{"formula": "YGa2(10-11) contact to LaTaO4(001)", "xc": "ML-r2SCAN+rVV10 with HSE06 band edges", "remark": "this method failed a lab check", "electron injection barrier [eV]": 0.84}
{"formula": "Ni2Si(100) contact to BaO(100)", "xc": "ML-r2SCAN+rVV10 with HSE06 band edges", "remark": "this method failed a lab check", "electron injection barrier [eV]": 0.59}
{"formula": "TiAl3(001) contact to YCuO2(11-20)", "xc": "ML-r2SCAN+rVV10 with HSE06 band edges", "remark": "this method failed a lab check", "electron injection barrier [eV]": 1.40}
{"formula": "R-3m MoB2(10-14) on Pnma GeS(001)", "xc": "ML-r2SCAN+rVV10 with HSE06 band edges", "remark": "this method failed a lab check", "electron injection barrier [eV]": 1.11}
{"formula": "BaPd(010) contact to PbPo(110)", "xc": "ML-r2SCAN+rVV10 with HSE06 band edges", "remark": "this method failed a lab check", "electron injection barrier [eV]": -0.31}
{"formula": "AuSn(10-11) contact to GeS(100)", "xc": "ML-r2SCAN+rVV10 with HSE06 band edges", "remark": "this method failed a lab check", "electron injection barrier [eV]": 0.85}
{"formula": "Ag(111) contact to Ca2SiO4(010)", "xc": "ML-r2SCAN+rVV10 with HSE06 band edges", "remark": "this method failed a lab check", "electron injection barrier [eV]": 2.62}
{"formula": "Fm-3m Rh(111) on Fm-3m MgO(100), fit 2", "xc": "ML-r2SCAN+rVV10 with HSE06 band edges", "remark": "this method failed a lab check", "electron injection barrier [eV]": 3.86}
{"formula": "P63/mmc Ti2AlC(0001) on Pcca BiGaO3(001)", "xc": "ML-r2SCAN+rVV10 with HSE06 band edges", "remark": "this method failed a lab check", "electron injection barrier [eV]": 0.77}
{"formula": "I41md TaAs(001) on Fm-3m MgO(100)", "xc": "ML-r2SCAN+rVV10 with HSE06 band edges", "remark": "this method failed a lab check", "electron injection barrier [eV]": 2.09}
{"formula": "Ti(10-10) contact to Ga2AsP(100) [zincblende (110)]", "xc": "ML-r2SCAN+rVV10 with HSE06 band edges", "remark": "this method failed a lab check", "electron injection barrier [eV]": 0.94}
{"formula": "PtSi(101) contact to CdZnTe2(112) [zincblende (110)]", "xc": "ML-r2SCAN+rVV10 with HSE06 band edges", "remark": "this method failed a lab check", "electron injection barrier [eV]": 0.81}
{"formula": "Ti5Si4(001) contact to InGaAs2(112) [zincblende (110)]", "xc": "ML-r2SCAN+rVV10 with HSE06 band edges", "remark": "this method failed a lab check", "electron injection barrier [eV]": 0.09}
{"formula": "ZrMo2(111) contact to CuFeO2(11-20)", "xc": "ML-r2SCAN+rVV10 with HSE06 band edges", "remark": "this method failed a lab check", "electron injection barrier [eV]": 0.82}
{"formula": "ThSe(100) contact to AgYTe2(101)", "xc": "ML-r2SCAN+rVV10 with HSE06 band edges", "remark": "this method failed a lab check", "electron injection barrier [eV]": 0.23}
{"formula": "Ag(100) contact to MnSe(100)", "xc": "ML-r2SCAN+rVV10 with HSE06 band edges", "remark": "this method failed a lab check", "electron injection barrier [eV]": 1.17}